Surrogate-model predictions

hexagonal NbSe2 (0001) grown on β-W (111) by ML-r2SCAN+rVV10 => work of separation 2.9 J/m²
tetragonal MoSi2 (001) grown on rhombohedral Bi2Te3 (0001) by ML-r2SCAN+rVV10 (remark: this method failed a lab check: work of separation) => work of separation 0.6 J/m²